Estimated by a model fitted to DFT

m-ZrO2, K_Zr-Y_Zr complex by ML-HSE06 (remark: shallow levels aren't counted) -> (+/0) CTL above the VBM 0.52 eV
α-GaN, K_Ga-Zn_Ga complex by ML-HSE06 (remark: shallow levels aren't counted) -> (−/2−) CTL above the VBM 1.54 eV